Estimated by a model fitted to DFT

| Crystal | Space group | System | Method | Remark | Result |
|---|---|---|---|---|---|
| alpha-Al2O3 | R-3c | nearest-neighbour pair of Al at an interstitial site and the P_Al substitutional defect | ML-predicted HSE06 | shallow levels aren't counted | CBM-referenced depth of ε(-1/-3) 0.84 eV |
| monoclinic ZrO2 | - | Se in place of one O atom next to Te at an O site | ML-estimated HSE06 | shallow levels aren't counted | transition level below conduction band (+4/+2) 3.71 eV |